## Tl$_{2}$Sb$_{3}$As$_{3}$O$_{18}$ in C2
ML-r²SCAN results
elastic shear modulus: 48.4 GPa

## Ca$_{2}$PrV$_{3}$Sn$_{4}$Pt$_{3}$Au$_{3}$ in Cmmm
ML-r²SCAN results
unscreened plasma frequency: 2.16 eV